Estimates for ideal, clean interfaces

{"compound": "Sr₂Nb₅O₉(001)/InPS₄(100) interface", "method": "ML-r2SCAN+rVV10", "remark": "this method failed a lab check: work of separation", "work of separation W_sep [J/m2]": 1.15}
{"compound": "SnO(001)/CsPbCl₃(100) interface", "method": "ML-r2SCAN+rVV10", "work of separation W_sep [J/m2]": 0.31}
{"compound": "TaAs(103)/SnO₂(110) interface", "method": "ML-r2SCAN+rVV10", "remark": "this method failed a lab check: work of separation", "work of separation W_sep [J/m2]": 1.04}
{"compound": "Sr₂In₂O₅(100)/ZnTe(110) interface", "method": "ML-r2SCAN+rVV10", "work of separation W_sep [J/m2]": 1.56}
{"compound": "Fm-3m CoSi2(111) on Immm Na2PtO2(001)", "method": "ML-r2SCAN+rVV10", "remark": "this method failed a lab check: work of separation", "work of separation W_sep [J/m2]": 0.75}
{"compound": "LaRh(111)/ThRh₃(110) interface", "method": "ML-r2SCAN+rVV10", "work of separation W_sep [J/m2]": 3.29}
{"compound": "NdGa₂(10-12)/Cu₂GeTe₃(010) interface", "method": "ML-r2SCAN+rVV10", "work of separation W_sep [J/m2]": 1.69}
{"compound": "Si(110)/KNiF₃(100) interface", "method": "ML-r2SCAN+rVV10", "work of separation W_sep [J/m2]": 0.61}
{"compound": "Ti₃Ge(110)/Cr(100) interface", "method": "ML-r2SCAN+rVV10", "work of separation W_sep [J/m2]": 2.85}
{"compound": "Ba₂PbO₄(001)/RbH(100) interface", "method": "ML-r2SCAN+rVV10", "work of separation W_sep [J/m2]": 0.74}
{"compound": "YPO₄(100)/YNiSb(110) interface", "method": "ML-r2SCAN+rVV10", "work of separation W_sep [J/m2]": 1.57}
{"compound": "Fm-3m GeTe(100) on P42/ncm AuBr(001)", "method": "ML-r2SCAN+rVV10", "work of separation W_sep [J/m2]": 0.28}